Estimates, from a fitted model

ML-estimated volume per atom [Å³/atom]
BaCo3V4O14, 12.85
TlCF3SeO3, 16.11
Cd1 Mn1 O4 V1, 12.44
As7S8F35, 16.76
B6 Co6 P4 Pb3 Se28, 22.2
I3 K1 Ti1, 36.8
Ru1 Sb1 Zr1, 19.63
Na3ZrH2SO5F5, 12.27
CoSF [P4/nmm], 13.81
Al1 Li1 O8 W2, 10.64
C1 K5 O7 P1 Yb1 [No. 2], 16.96
Au3 Br3 O13 Pb10, 19.72
Al3 B3 Br5 Li4 O9, 18.13
Al1 F7 K2 Ni1, 13.27
As3 Mg2 Sr2, 25.8
SmIn2WO6, 13.07